Estimates for ideal, clean interfaces

Compound & Theory & Remark & Interfacial work of separation [J/m2] \\
\hline
film of yttrium disilicide (101) (I4$_{1}$/amd) on hafnium tritelluride (001) (P2$_{1}$/m) & estimated r2SCAN+rVV10 & - & 0.96 \\
film of nickel disilicide (110) (Fm$\bar{3}$m) on tantalum disilicide (10$\bar{1}$0) (P6$_{4}$22) & estimated r2SCAN+rVV10 & - & 2.68 \\
Fm-3m CsH(100) on F-43m ZnTe(100) & estimated r2SCAN+rVV10 & - & 0.79 \\
Fm-3m Al(111) on Pnma LaBO3(100) & estimated r2SCAN+rVV10 & this method failed a lab check: work of separation & 0.9 \\
Au(001) on YB2(10−11) (aluminium diboride structure) & estimated r2SCAN+rVV10 & this method has passed no lab check, and failed one on pairs that react & 2.85 \\
Pm-3m LaMg(100) on R-3m CdCN2(01-12) & estimated r2SCAN+rVV10 & this method failed a lab check: work of separation & 1.79 \\
film of BaAgSb(0001) (P6$_{3}$/mmc) on iridium trifluoride (0001) (R$\bar{3}$c) & estimated r2SCAN+rVV10 & - & 2.34 \\
film of Cu$_{3}$Al(100) (Pmmn) on SmSI(0001) (R$\bar{3}$m) & estimated r2SCAN+rVV10 & this method failed a lab check: work of separation & 0.36 \\